compound	theory	interfacial energy per unit area (γ_int) [J/m2]
ScRh3 on c-BN(110)	ML-DFT-r2SCAN	3.18
RhSn2 on GaN(0001)	ML-DFT-r2SCAN	1.56